Machine-learning estimates for real and hypothetical materials (not simulated directly).

B-terminated W2B (001) covered by Co (0001) by ML-r2SCAN+rVV10 (remark: this method failed a lab check) => work of separation 4.55 J/m²
Zr-terminated ZrB2 (0001) covered by TiAl (101) by ML-r2SCAN+rVV10 (remark: this method failed a lab check) => work of separation 3.87 J/m²
Ga(010) on HfC(001) (rock salt structure) by ML-r2SCAN+rVV10 (remark: this method failed a lab check) => work of separation 1.89 J/m²
Mo(110) on CaCO3(10−14) (calcite structure) by ML-r2SCAN+rVV10 (remark: this method failed a lab check) => work of separation 0.86 J/m²